These calculated values have been blurred a little, so none is exact

At the approximate HSE06 level, Ag substituting for Zn paired with Li at a Zn site in B4 ZnO (remark: Li_Zn probably holds its hole too weakly here) shows a binding energy (attraction positive) for Ag_Zn(0) + Li_Zn(-1) → Ag_Zn–Li_Zn(-1) of 0.05 eV.
At the approximate HSE06 level, aluminum in place of one silicon atom next to a Ga_Si substitution in α-quartz SiO2 shows a fixed-charge binding energy (q = -1) of 1.04 eV.
According to approximate HSE06, a nearest-neighbor pair of an O vacancy and a Si_Zr substitution in monoclinic ZrO2 (space group P21/c) has a charge-conserving binding energy for Si_Zr(-1) + v_O(0) → Si_Zr–v_O(-1) of 0.44 eV.
According to approximate HSE06, an interstitial O atom as a nearest neighbour of an interstitial O atom in 4H-SiC (remark: O_i–O_i(+2) can rearrange into a lower defect) has a binding energy at E_F = the valence band's top of 1.59 eV.
At the approximate HSE06 level, a Si_Hf substitution paired with an extra, interstitial oxygen atom in HfZrO4 (space group Pc) (an ordered alloy) shows a binding energy (positive if they attract) (between neutral defects) of 0.77 eV.
At the approximate HSE06 level, the H interstitial immediately neighbouring the Al vacancy in rhombohedral LaAlO3 (space group R-3c) (remark: the host may rearrange around v_Al–H_i(+2); the host may rearrange around v_Al(+1)) shows an association energy for v_Al(+1) + H_i(+1) → v_Al–H_i(+2) of 1.68 eV.
According to approximate HSE06, a Si atom occupying a Hf site beside La replacing a Hf atom in hafnon, HfSiO4 has a charge-neutral pair binding energy of 1.21 eV.
At the approximate HSE06 level, Cl substituting for S paired with a V_S vacancy in 2H-MoS2 (space group P63/mmc) shows a pair binding energy for a Fermi level at mid-gap of -0.08 eV.